Estimates from a network trained on simulations for real and hypothetical materials:

| Compound | Symmetry | System | Theory | Result |
|---|---|---|---|---|
| PtSiSeS2 | C2/m | at 300 K | ML-r2SCAN+rVV10 | isotope-pure lattice thermal conductivity (LTC) 18 W/(m K) |
| tetragonal Be4P12Se10O3 | I-42m | temperature: 300 | ML-r2SCAN+rVV10 | r2SCAN-BTE orientationally averaged lattice thermal conductivity at 300 K in the isotopically pure limit 2.6 W/(m K) |
| Ba2PBr | R-3m | - | ML-r2SCAN+rVV10 | r2SCAN-BTE orientationally averaged lattice thermal conductivity at 300 K in the isotopically pure limit 2.2 W/(m K) |
| Sr3Mn2MoO9 | Cc | at 300 K | ML-r2SCAN+U | isotope-pure lattice thermal conductivity (LTC) 2.2 W/(m K) |
| Cs3YBiP | Pbcm | temperature: 300 | ML-DFT (r2SCAN) | r2SCAN-BTE orientationally averaged lattice thermal conductivity at 300 K in the isotopically pure limit 0.4 W/(m K) |
| orthorhombic ordered Ba0.5Ca0.5Sc2Se4 | Pmmn | calculated at 300 K | ML-r2SCAN+rVV10 | isotope-pure lattice thermal conductivity (LTC) 2.0 W/(m K) |
| tetragonal CaNb2O6 | P42/mnm | calculated at 300 K | ML-DFT (r2SCAN) | isotope-pure lattice thermal conductivity (LTC) 4 W/(m K) |
| CsTlAs2Se2 | Cmmm | at 300 K | ML-r2SCAN+rVV10 | isotope-pure lattice thermal conductivity (LTC) 0.4 W/(m K) |
| hexagonal PmCrO3 | P63/mcm | calculated at 300 K | ML-DFT (r2SCAN) | isotope-pure lattice thermal conductivity (LTC) 6 W/(m K) |
| AgMn(SeO4)2 | C2/m | at 300 K | ML-r2SCAN+U | isotope-pure lattice thermal conductivity (LTC) 1.1 W/(m K) |
| HfGe4Si3 | I-42m | temperature: 300 | ML-DFT (r2SCAN) | r2SCAN-BTE orientationally averaged lattice thermal conductivity at 300 K in the isotopically pure limit 18 W/(m K) |
| UC2S6 | R-3 | at 300 K | ML-r2SCAN+rVV10 | isotope-pure lattice thermal conductivity (LTC) 2.9 W/(m K) |